Machine-learning estimates, not calculations

Cmcm ZrSi2(021) on Fm-3m YSb(100) by surrogate r2SCAN+rVV10 => work of separation (WoS) 1.09 J/m²
film of PtTe2(0001) on NaH(100) by surrogate r2SCAN+rVV10 (remark: this method failed a lab check: work of separation) => work of separation (WoS) 0.29 J/m²
Cmcm YGe3(001) on Fd-3m NdMg2(111) by surrogate r2SCAN+rVV10 => work of separation (WoS) 2.12 J/m²
R-3c Ga2O3(01-12) on Pca21 Bi2MoO6(120) by surrogate r2SCAN+rVV10 => work of separation (WoS) 1.24 J/m²
film of Zr5Si3(0001) on CoGa(110) by surrogate r2SCAN+rVV10 => work of separation (WoS) 3.23 J/m²
film of Ge2ON2(110) on Bi2Te3(0001) by surrogate r2SCAN+rVV10 => work of separation (WoS) 0.42 J/m²
film of KBrO3(11-20) on Cs2SnCl6(111) by surrogate r2SCAN+rVV10 => work of separation (WoS) 0.25 J/m²
film of AlInAs2(100) [zincblende (110)] on InN(11-20) by surrogate r2SCAN+rVV10 => work of separation (WoS) 1.59 J/m²
film of HfSi(001) on BaAu2O4(112) by surrogate r2SCAN+rVV10 (remark: this method failed a lab check: work of separation) => work of separation (WoS) 4.39 J/m²
film of YCu5(0001) on ZnSnF6(01-12) by surrogate r2SCAN+rVV10 (remark: this method failed a lab check: work of separation) => work of separation (WoS) 1.43 J/m²
Cmce Ga(100) on P63/mmc WSe2(0001) by surrogate r2SCAN+rVV10 (remark: this method failed a lab check: work of separation) => work of separation (WoS) 0.42 J/m²
Fm-3m Xe(111) on Pnma LaInO3(110) by surrogate r2SCAN+rVV10 => work of separation (WoS) 0.23 J/m²
film of Cu(100) on Pd7Se2(001) by surrogate r2SCAN+rVV10 => work of separation (WoS) 2.85 J/m²
film of MoSi2(001) on CaS(100) by surrogate r2SCAN+rVV10 (remark: this method failed a lab check: work of separation) => work of separation (WoS) 0.7 J/m²
Pm-3m PrCd(100) on Fd-3m LuIr2(111) by surrogate r2SCAN+rVV10 => work of separation (WoS) 3.83 J/m²
P4/mmm CuAu(101) on P4/nmm PrOBr(001) by surrogate r2SCAN+rVV10 (remark: this method failed a lab check: work of separation) => work of separation (WoS) 0.4 J/m²